Learned estimates of DFT results for possibly hypothetical materials

compound & symmetry & system & functional & remark & result \\
\hline
As8Se3Si6 & P31m & - & ML-r2SCAN & - & mass density 3.99 g/cm³ \\
La3MnSiS7 & P63 & - & ML-r2SCAN & - & phonon zero-point energy EZP 37.7 meV atom⁻¹ \\
Ni2PtTi5 & I4/mmm & - & ML-r2SCAN & - & longitudinal sound velocity 5.44 km s⁻¹ \\
Cl8Hg2K2Pt & C2/m & - & ML-r²SCAN+rVV10 & - & vibrational contribution to the free energy at 1000 K -472 meV atom⁻¹ \\
α-W(100)/ZnAs2(100) junction & - & - & ML-r²SCAN+rVV10 & - & shortest interatomic distance across the interface 2.54 Å \\
Pt2RbS3 & R-3m & oxygen dopant on a sulfur site & ML-HSE06 & further charges may be stable & (0/-1) acceptor level below the conduction band 0.01 eV \\
yttrium metaborate & C2/c & - & ML-HSE06 & - & normal-incidence reflectance below the band gap 0.071 \\
Cu2Mo17S40SiW & Imm2 & - & ML-r²SCAN+rVV10 & - & magnetization 0.010 T \\
C2H6Br4STe & P21/c & - & ML-r²SCAN+rVV10 & - & atomic volume 18.1 Å3/atom \\
GeRhY & Pnma & - & ML-r2SCAN & - & imaginary part of the dielectric constant due to interband transitions at 0.5 eV 38.8 \\
Ba8Pd3SrTi3 & I-4m2 & - & ML-r2SCAN & - & optical reflectivity R at 450 nm 43.3 % \\
CaCrNpO6 & P42nm & - & ML-r²SCAN+U & - & hole effective mass mh* in the (001) plane 8.6 m₀ \\